Predictions of a model fitted to DFT for possibly hypothetical materials (not simulated directly)

ML-r2SCAN+rVV10 gives rhenium(VI) fluoride (space group R-3) a plasma frequency of 0.60 eV.